A machine-learned model estimated all of the following values to approximate the stated functional; they are not calculations or measurements. Some random noise has been added.

For a system consisting of one Be atom in place of a host Si atom with Zr at an interstitial site as its nearest neighbour in Si (remark: all defects neutral), the surrogate HSE06 pair binding energy is about 2.3 eV.
The surrogate HSE06 result for the neutral-pair binding energy (positive when the pair is more stable than its separate neutral parts) of Hf at a site normally held by Ge immediately neighbouring a single C atom replacing Ge in germanium is 1.38 eV.
Result for the nearest-neighbour pair of a single O interstitial and a single vanadium interstitial in Si, surrogate HSE06 level, complex binding energy (sum of the two neutral formation energies minus that of the neutral pair): 0.2 eV.
The value we adopt for the surrogate HSE06 pairwise binding energy of SiGe with Mn on the Ge sublattice sitting right next to Cr substituting for Si (remark: all defects neutral) is about 2.0 eV.
